# ML estimates

With ML-DFT-r2SCAN, we obtain for the (100) face of AlAgPd2 (Fm-3m) a surface energy of 1.51 J/m2.